| formula | space group | system | functional | remark | result |
|---|---|---|---|---|---|
| Eu2SnAt2 | P-3m1, #164 | - | ML-r²SCAN+rVV10 | - | hole effective mass 3.2 m_e |
| Ba3Pd2O7 | Pa-3, #205 | - | ML-SCAN | - | estimated E_g 0.19 eV |
| fcc copper | - | Ga in dilute solid solution | ML-r²SCAN | - | impurity solution energy relative to its pure element -0.45 eV |
| Rb2Li2PbO4 | P321, #150 | - | ML-r²SCAN | - | ΔE_f -1.56 eV atom⁻¹ |
| Mg3SnP2Se2 | Pmc2_1, #26 | - | ML-r²SCAN | - | ion-clamped dielectric constant 5.79 |
| Cu2ZnSnS4(100)/BaSnO3(100) heterointerface | - | - | ML-r²SCAN+rVV10 with HSE06 band edges | - | hole barrier from Cu2ZnSnS4 into BaSnO3 1.43 eV |
| RuAl(110) contact to 1L-WSe2 | - | - | ML-r²SCAN+rVV10 with HSE06 band edges | this method failed a lab check | Schottky barrier Φ_n 0.86 eV |
| ZrC(100) contact to 1L-ZrNCl | - | - | ML-r²SCAN+rVV10 with HSE06 band edges | this method failed a lab check | Schottky barrier Φ_n 0.05 eV |
| CaSiF6 | R-3m | - | ML-HSE | - | ion-clamped dielectric constant 2.01 |
| Ca6AlHBr2N4 | P-62c, #190 | (10-11) face, from the bulk band edges | ML-r²SCAN | - | VBM depth below vacuum 3.90 eV |
| CsBa4LuP2Se13 | C2/c, #15 | neutral Lu-site vacancy, Lu-rich growth conditions | ML-r²SCAN | - | energy of formation 7.31 eV |
| RbAuBi | P6_3/mmc, #194 | - | ML-GGA-PBEsol | - | ΔE_f -0.26 eV atom⁻¹ |
| Ca(OH)Cl·2H2O | P4/nmm | - | ML-r²SCAN and r²SCAN+rVV10 | - | low-frequency dielectric constant 6.7 |
| Rh(001) on ThO2(110) | - | - | ML-r²SCAN+rVV10 with HSE06 band edges | - | Schottky barrier Φ_n 3.28 eV |
| CoSi2(111) contact to 1L-SnS2 | - | - | ML-r²SCAN+rVV10 with HSE06 band edges | this method failed a lab check | Schottky barrier Φ_n 0.15 eV |
| ScHfCoCu | F-43m, #216 | (111) face | ML-r²SCAN | - | vacuum work function 3.24 eV |
| Ag(100)/HgCdO2(100) interface | - | - | ML-r²SCAN+rVV10 with HSE06 band edges | this method failed a lab check | Schottky barrier Φ_n 0.09 eV |
| Nd2YGa3Fe3O12 | P-1, #2 | - | ML-r²SCAN | - | bulk modulus B 165 GPa |
| amorphous zirconium aluminum boron oxide (Zr0.6Al0.33B0.07O1.8) | - | - | ML-r²SCAN | a learned potential made the glass | ε(0) 17.5 |
| AuGaZrO4 | P-1, #2 | - | ML-r²SCAN | - | estimated E_g 1.03 eV |
| AlTiNbO6 | Cmmm, #65 | (021) face | ML-r²SCAN | - | surface energy per unit area 1.03 J/m² |
| SbAs3Se6 | P2_1/m, #11 | C substitutional on As | ML-r²SCAN+rVV10 with HSE06 band edges | further charges may be stable | acceptor ionization energy (0/-) 0.05 eV |
| AgZnAsS3 | Cc, #9 | - | ML-r²SCAN | - | low-frequency dielectric constant 11.5 |
| Ca6Zn23P | Fm-3m, #225 | Ca–Zn antisite pair, charge: 0 | ML-r²SCAN | - | E_f (close antisite pair) 2.13 eV |
| amorphous W39Ge39S22 | - | - | ML-r²SCAN+rVV10 | a learned potential made the glass | formation energy 0.04 eV atom⁻¹ |
| Mg4Sn2TaAsO13 | Pc, #7 | - | ML-r²SCAN | - | mean κ_lat at room temperature with no phonon–isotope scattering (r2SCAN phonon BTE) 7.5 W/mK |
| Mg5Ti | Pmma, #51 | (012) face | ML-r²SCAN | - | vacuum work function 3.72 eV |
| CaHf4Mg7O16 | P6_3, #173 | - | an ML model of a calculation of effective masses (r²SCAN on HSE06's structure, without spin-orbit coupling) | - | average hole effective mass 4.8 m_e |
| Zn4BSb | Pnma, #62 | (101) face | ML-r²SCAN | - | vacuum work function 4.24 eV |
| Zr | P63/mmc | dilute Sr solute | ML-r²SCAN | - | impurity solution energy relative to its pure element 1.94 eV |
| amorphous phosphorus silicon zirconium oxide (P0.47Si0.41Zr0.12O2.235) | - | - | ML-r²SCAN+rVV10 | a learned potential made the glass | formation energy -2.73 eV atom⁻¹ |
| BiCuTiO4 | P2_1, #4 | - | ML-r²SCAN+rVV10 | - | hole effective mass 4.2 m_e |